These calculated values have been blurred a little, so none is exact

Calculations on a Ti–Sr defect pair (Ti_Hf–Sr_Hf) in polar orthorhombic HfO₂ in Pca2₁, #29 with approximate HSE06 yield a pair binding energy for (Sr_Hf–Ti_Hf)′′′′ from Sr_Hf′′ + Ti_Hf′′ (positive if bound) of -0.66 eV.

Calculations on a Sn–O defect pair (Sn_Ga–O_N) in α-GaN with approximate HSE06 yield a transition level (+2/0) above E_v of 2.48 eV.

With approximate HSE06, we obtain for a N–C defect pair (N_C–C_Si) in β-SiC a pair binding energy for (C_Si–N_C)• from C_Si× + N_C• (positive if bound) of 0.35 eV.